A fitted model's guesses for real and hypothetical materials

When the CaCdC₂O₆ (101̄4) surface [R3̄, No. 148] (from the bulk band edges) is calculated with ML-r2SCAN+U, the ionization energy is 6.76 eV.